README: all listed values are machine-learned estimates of what the stated method would give and should not be cited as calculations or measurements. Some random noise has been added.

As for the TiN(001)-on-Hf-ended SrHfO3(101) (orthorhombic perovskite structure) interface carrying 1.2e15 C atoms per square centimetre (remark: not checked against measurements), the interfacial work of separation (both surfaces relaxed, impurity retained by the one that binds it more strongly) with ML-predicted r2SCAN comes out at 0.6 J/m2.
Our ML-predicted r2SCAN estimate of the interfacial work of separation for the Sb(0001)/LaGaO3(120) (orthorhombic perovskite structure) interface with N at 4.1 atoms per nm² (remark: not checked against measurements) is 0.0 J/m².
In the case of an overlayer of NiAl(110) on FeB-type TiB(101) with 0.83 ML of C at the buried interface (remark: this method has passed no lab check, and failed one on pairs that react), the work of separation from ML-predicted r2SCAN+rVV10 is 2.3 J/m².
Based on ML-predicted r2SCAN, the impurity-modified work of separation for the Ag(001)/WO2(111) (tugarinovite structure) stack with B at a coverage of 0.38 ML between the layers (remark: not checked against measurements) is estimated at about 1.4 J/m2.
For Ir(001) on baddeleyite-type ZrO2(-111) with S at a coverage of 0.58 ML where the two meet (remark: not checked against measurements), the ML-predicted r2SCAN relaxed work of separation (impurity left on the energetically preferred surface) is 0.0 J/m2.
With exchange and correlation described by ML-predicted r2SCAN, the work of adhesion (energy per area to part the interface into relaxed surfaces, leaving the impurity where the energy is lower) for a layer of Ag(001) on a substrate of TiSi2(111) (C49 structure) with 4.9e14 F atoms per square centimetre sandwiched between them (remark: not checked against measurements) is 0.56 J/m².
Based on ML-predicted r2SCAN+rVV10, the work of separation (relaxed separated slabs minus the joined interface, per unit area, with the impurity on its preferred side) for Ag(001)/NbSi2(11-21) (C40 structure) with O at a dose of 1.3e15 cm^-2 between film and substrate (remark: this method has passed no lab check, and failed one on pairs that react) is estimated at 0.8 J/m².
Modelling the interface between Pd(111) and rutile-type SnO2(110) containing F at an areal density of 6.2 nm^-2 (remark: this method failed a lab check: a work of adhesion's change between two substrates) with ML-predicted r2SCAN+rVV10, one finds that the relaxed separation work (lower of the values for leaving the impurity on the film or on the substrate) is 1.7 J/m².
For an overlayer of Ag(001) on C40-type TaSi2(0001) with 6.1 atoms of S per square nanometre at the buried interface (remark: not checked against measurements), the relaxed work of separation expected from ML-predicted r2SCAN is 0.5 J/m2.
Applied to the Sn(100)/Al-ended V2AlC(0001) (211 MAX structure) interface after the addition of Mg at a dose of 1.0e15 cm^-2 (remark: this method has passed no lab check, and failed one on pairs that react), ML-predicted r2SCAN+rVV10 gives the work of separation as 1.82 J/m2.
Going by ML-predicted r2SCAN+rVV10, the work of adhesion (energy per area to part the interface into relaxed surfaces, leaving the impurity where the energy is lower) for LiAlO2(100) (γ-LiAlO2 structure) coated with NiAl(110), with 0.14 ML of Cl at the boundary (remark: this method failed a lab check: a work of adhesion's change between two substrates) should be about 0.29 J/m².
